Estimates, from a fitted model

Columns: ML-estimated cell parameter c [Å]; ML-estimated bulk modulus B [GPa]
barium dysprosium gallium oxide Ba₃DyGaO₆ (R3̄c, No. 167), 14.0 100
P-6 Sr3La2Cu9As7, 4.94 77
HoMn₆Ge₅B (P6/mmm, No. 191), 7.8 139
P-3m1 Ca2Cd3V4O15, 7.4 86
P4/mbm Li3H5Pd, 4.88 32.1
barium holmium sulfide Ba₃Ho₄S₉ (R3, No. 146), 27.3 59
P63cm Sr5Re3BrO15, 10.4 62
Ba₄Na₀.₈K₀.₂AuO₈ (I4/mmm, No. 139), 12.8 73